About these data: all values are estimated by a machine-learned model of the named method and are neither calculated nor measured. Some random noise has been added.

The table lists the ML-predicted HSE pair binding energy for neutral pair from neutral constituents (isolated defects minus complex) for a Cu–C defect pair (Cuᵢ–C_O) in m-HfO₂ as about 4.3 eV.
We report the ML-predicted HSE pairing energy for neutral defects (energy released on pairing) for a carbon substitutional on tellurium paired with a boron interstitial defect (C_Te–B_i) in zinc telluride (ZnTe) as about 4.6 eV.
This section concerns the W(Ga)-Coᵢ associate in AsGa, whose binding energy (positive if they attract) (between neutral defects) in ML-predicted HSE is 1.29 eV.
The ML-predicted r²SCAN result for the interfacial dopant segregation energy of the YPb2 (relaxed from COD 1523371)/Si(111) heterointerface hosting substitutional magnesium on the Si site (remark: an idealized interface) is -2.07 eV.
